Estimates, from a fitted model

Columns: ML-estimated forbidden gap [electron volts]; ML-estimated volume per atom [Å³]; ML-estimated hardness [GPa]; ML-estimated characteristic Debye temperature [K]
AgInGeSe3, 1.50 25.1 1.9 179
FeGa2.42Al0.58, 0.34 15.71 6.4 414
Sr5SSe3.68Te0.32, 3.65 30.0 1.9 261
CsPt2S3, 1.71 25.7 1.8 146
MnGe0.4Si0.6N2, 3.17 11.25 13 625
Li0.5Fe1.225GePb0.525S4, 1.35 20.8 2.4 271
orthorhombic cobalt phosphoselenide (CoPSe) (space group Pbca), 0.38 14.79 12 512
K2In2SiS6, 3.26 26.4 1.8 216